ML estimates for materials that may not exist

ML-r2SCAN+rVV10 predicts that melt-quenched amorphous Si–Sn–O–N (25.6 at.% Si, 11.5 at.% Sn, 40.3 at.% O and 22.6 at.% N) (remark: a learned potential made the glass) has a Young's modulus E of 114 GPa.

an ML model of a learned potential gives melt-quenched amorphous GeSbSe (atomic ratio Ge:Sb:Se = 35:26:39) a mass density (ρ) of 5.09 g/cc.

ML-r2SCAN with HSE06 band edges predicts that N on O's site in K6Si2O7 (space group P21/c) (remark: further charges may be stable) has a trap level Et − Ev (0/−) of 2.78 eV.

ML-DFT (r2SCAN) gives a-FeAlW (atomic ratio Fe:Al:W = 75:17:8) (remark: a learned potential made the glass; the modulus is about 15% above a fully relaxed glass's) a Young's modulus E of 148 GPa.

ML-r2SCAN with HSE06 band edges predicts that Ga vacancy in GaInP2 (space group P-4m2) (in the growth that favours it most) (remark: further charges may be stable) has an E_form (EF at midgap) of 2.60 eV.

ML-r2SCAN+rVV10 with HSE06 band edges gives Ru(0001)/1L-MoSSe (S side down) (remark: this method failed a lab check) an electron Schottky barrier of 0.64 eV.

ML-DFT (PBEsol) gives the (001) face of Co₅Mn₂Pd₄RhSb (space group I4/mmm, no. 139) a surface energy of 1.33 J m⁻².

ML-DFT (r2SCAN) predicts that Mo₃NiRh₂W₂ (space group P1, no. 1) has a shear modulus of 125 GPa.

ML-r2SCAN+U gives F₅MgMn (space group P2₁/c, no. 14) a ΔHf of -3.22 eV per atom.

ML-DFT (r2SCAN) gives BaF₈Lu₂ (space group C2/m, no. 12) an effective mass of a hole (m*h) of 7.6 m_e.

ML-DFT (r2SCAN) predicts that the (100) face of PdSn (space group Pm3̄m, no. 221) has a vacuum work function of 4.47 eV.

ML-DFT (r2SCAN) gives BaCuO₇Te₂ (space group Ama2, no. 40) a high-frequency dielectric constant ε∞ (r2SCAN) of 4.46.